# Surrogate-model predictions for known or invented materials

With ML-r²SCAN+SOC, we obtain for ordered Mg2Sn0.5Si0.5 (space group P4/mmm, No. 123) a r2SCAN gap with the coupling of 0.1 eV.
Calculations on Pb2ZrF8 (space group Pnma, No. 62) with ML-DFT-r2SCAN yield a strongest infrared line of 324 cm-1.
With ML-r²SCAN+D4, we obtain for Hf3Se2S4 (space group P3m1, No. 156) a Young's modulus of 57 GPa.
With ML-DD-r²SCANH with spin-orbit coupling, we obtain for LiTlCa2O4 (space group I4/mmm, No. 139) an excess of the least direct gap over the band gap by DD-r2SCANH of 0.53 eV.
With ML-r²SCAN+rVV10, we obtain for Pd25Ge9 (space group R-3m) a states at Fermi level of 0.32 per eV per atom.
With ML-r²SCAN+rVV10 shifted to the HSE06 gap, we obtain for SnN2F4 (space group P-1, No. 2) an efficiency of an ideal solar cell 0.5 μm thick by direct absorption of 0 %.
With ML-r²SCAN+U+rVV10, we obtain for In2CrTiF8 (space group P-1, No. 2) (at 300 K) a tunnelling percent of conductivity of 30.
With ML-r²SCAN and r²SCAN+rVV10, we obtain for Cs4BeP2 (space group R-3m) an electronic polarisability of 36 Å³ per formula unit.
Calculations on CrNi4Co3 (space group P4/mmm, No. 123) with ML-DFT-r2SCAN yield a reflectance (450 nm) of 65 %.
Calculations on C6H3As3Sb2 (space group P212121, No. 19) with ML-r²SCAN+rVV10 shifted to the HSE06 gap yield a refractive index at 589 nm (along c) of 3.0.
With ML-DFT-r2SCAN, we obtain for Li7N2Br (space group R-3m) a hole mass (in the ab plane) of 1.4 m_e.
With ML-r²SCAN+SOC, we obtain for K2Li2GeTe4 (space group Fmm2) a valence spin splitting of 13.7 meV.